Rough figures, taken from calculations and perturbed at random

## Si-I, interstitial Cr atom complexed with a substitutional In dopant
approximate HSE06 results
transition level above valence band (+1/0): 0.13 eV

## 4H-SiC, Si-on-C antisite complexed with an Al-for-Si substitution
approximate HSE06 results
remark: Al_Si–Si_C(+5) may not be converged; Al_Si–Si_C(+4) may not be converged
transition level above valence band (+5/+4): 0.2 eV

## monoclinic Hf1 O4 Zr1 (Pc), N-for-O substitution complexed with a N-for-O substitution, modeled as an ordered alloy
approximate HSE06 results
transition level above valence band (+3/+2): 1.5 eV

## wurtzite GaN, interstitial F atom complexed with a Li-for-Ga substitution
approximate HSE06 results
remark: Li_Ga–F_i can rearrange into a lower defect
transition level above valence band (-1/-2): 2.18 eV

## hexagonal La2O3 (P-3m1), N on O's site
approximate HSE06 results
remark: the host may rearrange around N_O(+5); N_O(+5) may not be converged; N_O(+4) may not be converged
transition level above valence band (+5/+4): 1.04 eV

## monoclinic ZrO2, C-for-O substitution complexed with a C-for-O substitution
approximate HSE06 results
remark: a level of C_O–C_O may be missing
transition level above valence band (+4/+2): 2.3 eV

## beta-Ga2O3 (C2/m), interstitial H atom complexed with a Mg-for-Ga substitution
approximate HSE06 results
transition level above valence band (+1/0): 0.52 eV